Machine-learning estimates, not calculations

## polar orthorhombic HfO2, one Na atom in place of a host Hf atom paired with Ti substituting for Hf at nearest-neighbour distance
ML-predicted HSE06 results
remark: shallow levels aren't counted
transition level above valence band (0/-1): 0.94 eV

## 3C-SiC [F-43m], Ga-on-Si substitution next to Be occupying one Si site
estimated HSE06 results
remark: shallow levels aren't counted
ε(-1/-2) − E_V: 0.94 eV